Fd-3m LaRh2(111)/P63/m Ca5P3O12F(0001) stack by ML-r2SCAN+rVV10 with HSE06 band edges (remark: this method failed a lab check) → electron injection barrier 2.55 eV
Im-3m W(100) on Cmc21 Al4CO4(010) by ML-r2SCAN+rVV10 with HSE06 band edges (remark: this method failed a lab check) → electron injection barrier 1.70 eV
Fm-3m Au(100)/Pnma YScO3(001) stack by ML-r2SCAN+rVV10 with HSE06 band edges (remark: this method failed a lab check) → electron injection barrier 4.01 eV
Pnma HfSi(001)/Fm-3m Rb2S(110) stack by ML-r2SCAN+rVV10 with HSE06 band edges (remark: this method failed a lab check) → electron injection barrier 0.45 eV
P63/mmc Zr(0001)/P21/m PbTi3O7(001) stack by ML-r2SCAN+rVV10 with HSE06 band edges (remark: this method failed a lab check) → electron injection barrier 0.43 eV
Pnma Ni3B(010) on F-43m GaSb(110) by ML-r2SCAN+rVV10 with HSE06 band edges (remark: this method failed a lab check) → electron injection barrier 0.49 eV
P-421c Pd4Se(001)/P63mc GaN(10-10) stack by ML-r2SCAN+rVV10 with HSE06 band edges (remark: this method failed a lab check) → electron injection barrier 1.65 eV
Pm-3m TaIr3(110) on Ia-3 Dy2O3(110) by ML-r2SCAN+rVV10 with HSE06 band edges (remark: this method failed a lab check; 4f levels left out) → electron injection barrier 1.57 eV
P63/mmc Co(0001)/Fd-3m La2Hf2O7(110) stack by ML-r2SCAN+rVV10 with HSE06 band edges (remark: this method failed a lab check) → electron injection barrier 2.38 eV
Pm-3m LaSn3(100)/R3m CsGeI3(11-20) stack by ML-r2SCAN+rVV10 with HSE06 band edges (remark: this method failed a lab check) → electron injection barrier 0.36 eV
Pmmn Cu3Sn(001)/R-3m RbLuO2(10-11) stack by ML-r2SCAN+rVV10 with HSE06 band edges (remark: this method failed a lab check) → electron injection barrier 2.01 eV
Pm-3m PrHg(100)/P4/nmm LaOCl(001) stack by ML-r2SCAN+rVV10 with HSE06 band edges (remark: this method failed a lab check; 4f levels left out) → electron injection barrier 0.66 eV
Pbcn Mo2C(010)/R3m WSe2(0001) stack by ML-r2SCAN+rVV10 with HSE06 band edges (remark: this method failed a lab check) → electron injection barrier 0.51 eV
P63/mmc WB2(10-12)/Fm-3m PbSe(110) stack by ML-r2SCAN+rVV10 with HSE06 band edges (remark: this method failed a lab check) → electron injection barrier -0.29 eV
Pm-3m ZrIr3(110)/Fm-3m MgO(100) stack by ML-r2SCAN+rVV10 with HSE06 band edges (remark: this method failed a lab check) → electron injection barrier 3.25 eV
C2/c Cu6Sn5(110)/Pnma BaCu2S2(101) stack by ML-r2SCAN+rVV10 with HSE06 band edges (remark: this method failed a lab check) → electron injection barrier 1.20 eV
P4/mmm NbIr(110)/C2/c Bi2Ti4O11(100) stack by ML-r2SCAN+rVV10 with HSE06 band edges (remark: this method failed a lab check) → electron injection barrier 0.43 eV
Pm-3m Sc3InN(100)/Fm-3m SrPo(100) stack by ML-r2SCAN+rVV10 with HSE06 band edges (remark: this method failed a lab check) → electron injection barrier 0.19 eV
P-3m1 Sb2Te(0001)/P3121 BaZnO2(0001) stack by ML-r2SCAN+rVV10 with HSE06 band edges (remark: this method failed a lab check) → electron injection barrier 1.65 eV
P63/mcm Ti5Si3(0001)/C2/c Y2SiO5(10-1) stack by ML-r2SCAN+rVV10 with HSE06 band edges (remark: this method failed a lab check) → electron injection barrier 1.52 eV
Cmcm TaB(010)/F-43m ZnSe(110) stack by ML-r2SCAN+rVV10 with HSE06 band edges (remark: this method failed a lab check) → electron injection barrier 0.62 eV
P63/mmc Tc(0001)/F-43m AlSb(110) stack by ML-r2SCAN+rVV10 with HSE06 band edges (remark: this method failed a lab check) → electron injection barrier 0.77 eV
I4/mcm Ta2B(101)/I-42d ZnSnP2(110) stack by ML-r2SCAN+rVV10 with HSE06 band edges (remark: this method failed a lab check) → electron injection barrier 0.89 eV
Fm-3m Au(111)/R-3m Bi2Se3(0001) stack by ML-r2SCAN+rVV10 with HSE06 band edges (remark: this method failed a lab check) → electron injection barrier -0.81 eV